Read every value below as a machine-learned estimate of what the stated method would give, not as a calculation or measurement. Some random noise has been added.

For a system consisting of Na on Zn's site next to Re on Zn's site in wurtzite ZnO (P63mc), the ML-estimated hybrid DFT (HSE06) binding energy for neutral pair from neutral constituents (positive means attraction) is 3.6 eV.
Here the binding energy (positive if they attract) (between neutral defects) for H on O's site next to Nb on Ge's site in rutile GeO2 (P42/mnm) is given by ML-estimated hybrid DFT (HSE06) as 1.3 eV.
For one palladium atom adsorbed on the sheet with arsenic substituting for S as its nearest neighbour in 1L-WS2, we find the ML-estimated hybrid DFT (HSE06) complex binding energy (sum of the two neutral formation energies minus that of the neutral pair) to be 2.4 eV.
Density functional theory with ML-estimated hybrid DFT (HSE06) puts the E_bind (neutral defects, positive = bound) for a vacancy–P defect pair (V_O–P_O) in monoclinic ZrO2 (P21/c) at 3.1 eV.
Going by ML-estimated hybrid DFT (HSE06), the pairing energy (isolated defects minus complex) for neutral pair from neutral constituents for the O-W pair (O_i–W_i) in tetragonal strontium titanate (I4/mcm) should be 3.72 eV.
Question: For N on F's site next to interstitial Ag in CaF2 (Fm-3m), what is the binding energy Eb (neutral pair from neutral constituents, positive means attraction) in ML-estimated hybrid DFT (HSE06)? Answer: 4.9 eV.
Modelling a single platinum atom replacing Mo paired with an extra tungsten atom on the monolayer at nearest-neighbour distance in 1L-MoSe2 (remark: all defects neutral) with ML-estimated hybrid DFT (HSE06), one finds that the binding energy is 2.8 eV.
Within the ML-estimated hybrid DFT (HSE06) approximation, the pair binding energy for lithium at a site normally held by Mo in the first coordination shell of an extra zirconium atom on the monolayer in 1L-MoS2 (remark: all defects neutral) takes the value 6.1 eV.
Property: pair binding energy (neutral defects, energy cost of separating the pair); system: a defect pair of Ca substituting for Ce and Ru substituting for Ce in ceria (CeO<sub>2</sub>); ML-estimated hybrid DFT (HSE06) value: 0.6 eV.
ML-estimated hybrid DFT (HSE06) puts the pairing energy for neutral pair from neutral constituents (energy released on pairing) for a defect pair of an Ag interstitial and a Nb interstitial in zinc-blende gallium arsenide (F-43m, No. 216) at about 0.68 eV.
For the pairing energy for neutral defects (> 0 is attractive) of V(Si)-Al(Si) in zircon (ZrSiO4), ML-estimated hybrid DFT (HSE06) yields 0.0 eV.
Using ML-estimated hybrid DFT (HSE06), we find that the association energy for neutral pair from neutral constituents (positive = bound) for the Hᵢ–F(As) complex in cubic boron arsenide (F4̄3m) is about 3.2 eV.
When a B interstitial defect neighboring a Pt interstitial defect in wurtzite BeO is treated with ML-estimated hybrid DFT (HSE06), the binding energy Eb (neutral defects, > 0 is attractive) is 2.1 eV.
The pairing energy (neutral defects, energy released on pairing) for Sb_O–S_O in beta-Ga2O3 (No. 12), according to ML-estimated hybrid DFT (HSE06), is -0.8 eV.
Our ML-estimated hybrid DFT (HSE06) estimate of the E_bind for neutral defects (> 0 is attractive) for In on Al's site next to interstitial Ta in wurtzite AlN (P63mc) is about 0.63 eV.
